Machine-learning estimates for known or invented materials (not first-principles results):

ML-r²SCAN run on Cr2AlMnSe6 (R3), (10-17) face finished: surface formation energy = 0.52 J/m²
ML-r²SCAN run on RuCuO3 (Pnma), (100) face finished: surface formation energy = 1.29 J/m²
ML-r2SCAN+rVV10 run on MgO2 (C2/c), (111) face finished: surface formation energy = 1.29 J/m²
ML-r²SCAN run on Fe2CoSiAu2 (P-6m2), (0001) surface finished: surface formation energy = 0.93 J/m²